Predictions of a model fitted to DFT for known or invented materials

| Crystal | Symmetry | System | Theory | Remark | Result |
|---|---|---|---|---|---|
| LaAsSe3 | Pnma | Zn on As's site | ML-HSE06 | further charges may be stable | E(-1/0) - E_VBM 0.07 eV |
| BaSrSbAsF14 | No. 14 | - | ML-r²SCAN | - | electron effective mass m* 1.25 m_0 |
| Y6Rh7Si16(111) | No. 225 | - | ML-r²SCAN | - | work function φ 4.13 eV |
| La8ZnSb2 | No. 12 | - | ML-r²SCAN | - | heat of formation -0.58 eV per atom |
| NaHg2IO6 | No. 14 | - | ML-r²SCAN | - | predicted E_gap 1.55 eV |
| amorphous Zn35.1Ge5.9Sn4.1O55 | - | - | ML-r²SCAN | a learned potential made the glass | static dielectric constant ε0 12.5 |
| Na2MoO2(0001) | No. 160 | - | ML-r2SCAN+rVV10 | - | work function φ 3.31 eV |
| Sn5PTe4 | No. 44 | interstitial Te (Te_i) diffusion, path: the easiest | ML-r2SCAN+rVV10 on a learned potential's paths | - | diffusion energy barrier 0.34 eV |
| Mg5Cd2In5 | C2/m | - | ML-r²SCAN | - | room-temperature resistivity 11.7 μΩ·cm |
| Si0.375Ge0.59375Sn0.03125/Si0.21875Ge0.78125 on Ge(001) | - | - | ML-HSE06+SOC | this method failed a lab check | valence-band offset (Si0.375Ge0.59375Sn0.03125 minus Si0.21875Ge0.78125) -0.07 eV |
| a-HfO2 covered by Ir3Ru | - | - | ML-r²SCAN | a learned potential made the glass; this method failed a lab check | effective metal work function 4.66 eV |
| LiTm(SO4)2 | No. 11 | - | ML-HSE06 | 4f levels left out | predicted E_gap 7.95 eV |